Machine-learned estimates follow: all values approximate what the named method would give, and none is a calculation or measurement. Some random noise has been added.

In the surrogate r2SCAN+rVV10 description of an interface holding O at 0.88 monolayer coverage between Au(111) and Mo-ended CuAl2-type Mo2B(001) (remark: this method has passed no lab check, and failed one on pairs that react), the work of separation is 0.4 J/m².
Going by surrogate r2SCAN, the dopant segregation energy (positive if the dopant prefers the semiconductor interior to every interface site) for interstitial Au at the interface of amorphous Y2O3 on Si(001) (remark: an idealized interface; a learned potential made the glass) should be -1.18 eV.
Surrogate r2SCAN segregation energy per atom (most stable interface position minus a position inside the semiconductor) for a substitutional Bi atom at the plane of contact between Sc and Ge(001) (remark: an idealized interface): -0.76 eV.
The predicted pair stabilization energy (energy saved by combining two neutral defects into a neutral complex) for the Mo vacancy next to the C-on-Mo substitution in monolayer MoTe2, using surrogate HSE06, is 0.93 eV.
Checked the surrogate HSE06 interstitial trapping energy for the defect in germanium made by adding an extra Ti atom between lattice sites to a single Zn3V defect (remark: all defects neutral) and got 1.9 eV.
